Estimates only: a machine-learned model predicted what each named method would give, and no value below is a calculation or measurement. Some random noise has been added.

Going by ML-HSE, the neutral-interstitial binding energy for diamond-cubic Ge (Fd-3m) containing an interstitial Pt atom attached to a vacancy with four In on neighbouring lattice sites should be 1.8 eV.
Within the ML-HSE approximation, the association energy for neutral defects (positive means attraction) for C on Ge's site next to W on Ge's site in diamond-cubic Ge (Fd-3m) takes the value about 0.9 eV.
For a system consisting of a nearest-neighbor Ti_Si–Cr_Si pair in elemental silicon, the ML-HSE E_bind (neutral defects, energy released on pairing) is 1.36 eV.
Note on a monovacancy with three Zn substituted in its first shell in diamond-cubic Ge (Fd-3m) after capturing an interstitial Hf atom: interstitial trapping energy (energy before capture minus energy after, neutral charge states throughout) with ML-HSE is 2.1 eV.
We consider $\mathrm{Be_{Ge}}$-$\mathrm{Sr_{Ge}}$ in zinc-blende Si$_{0.5}$Ge$_{0.5}$ (an ordered alloy), for which the ML-HSE E$_{bind}$ (positive = bound) for neutral defects is about 0.9 eV.
The binding energy of the added interstitial that ML-HSE assigns to the complex formed when one F atom in an interstitial position joins the vacancy-dopant cluster Te2V in elemental silicon (remark: all defects neutral) is 2.74 eV.
